Learned estimates of DFT results for known or invented materials (not calculations)

ML-r2SCAN run on amorphous Ge42Ga18Se40 (remark: a learned potential made the glass) finished: static dielectric constant = 18
ML-r2SCAN run on a-Lu₂O₃-Y₂O₃-ZrO₂ (36.7 mol% Y₂O₃ and 16.5 mol% ZrO₂, balance Lu₂O₃) (remark: a learned potential made the glass) finished: static dielectric constant = 17
ML-r2SCAN run on amorphous Si57Al43 oxynitride with 35% N (remark: a learned potential made the glass) finished: static dielectric constant = 7.4
ML-r2SCAN run on a-SiO₂-GeO₂-BaO (19 mol% GeO₂ and 18 mol% BaO, balance SiO₂) (remark: a learned potential made the glass) finished: static dielectric constant = 6.6
ML-r2SCAN run on a-As₄₆S₂₁Ge₁₈Te₁₅ (remark: a learned potential made the glass) finished: static dielectric constant = 15
ML-r2SCAN run on amorphous Zr22Sn3Te47Se28 (remark: a learned potential made the glass) finished: static dielectric constant = 25
ML-r2SCAN run on amorphous Si72P15B13 oxide (remark: a learned potential made the glass) finished: static dielectric constant = 3.9
ML-r2SCAN run on a-ZrO₂-ZnO (46 mol% ZnO, balance ZrO₂) (remark: a learned potential made the glass) finished: static dielectric constant = 20
ML-r2SCAN run on a-La₂O₃-HfO₂-ZrO₂ (34.4 mol% ZrO₂ and 22.7 mol% La₂O₃, balance HfO₂) (remark: a learned potential made the glass) finished: static dielectric constant = 23
ML-r2SCAN run on a-Ge₅₁S₃₀In₁₁Si₈ (remark: a learned potential made the glass) finished: static dielectric constant = 22
ML-r2SCAN run on amorphous Si75C16H3N6 at 2.263 g/cm³ (remark: a learned potential made the glass) finished: static dielectric constant = 16
ML-r2SCAN run on a-Ga₂O₃-In₂O₃-ZnO-Al₂O₃ (26.7 mol% Ga₂O₃, 25.8 mol% In₂O₃ and 14.2 mol% Al₂O₃, balance ZnO) (remark: a learned potential made the glass) finished: static dielectric constant = 13
ML-r2SCAN run on a-Zr₀.₄₁Hf₀.₃₉Al₀.₂O₁.₄₈N₀.₂₈ (remark: a learned potential made the glass) finished: static dielectric constant = 21
ML-r2SCAN run on a-As₃₂Sb₂₉Te₂₂Si₁₇ (remark: a learned potential made the glass) finished: static dielectric constant = 24
ML-r2SCAN run on a-Si₀.₃₆N₀.₁H₀.₅₄ (2.065 g/cm3) (remark: a learned potential made the glass) finished: static dielectric constant = 8
ML-r2SCAN run on a-SnO₂-Ga₂O₃-GeO₂ (24.2 mol% Ga₂O₃ and 19.9 mol% GeO₂, balance SnO₂) (remark: a learned potential made the glass) finished: static dielectric constant = 13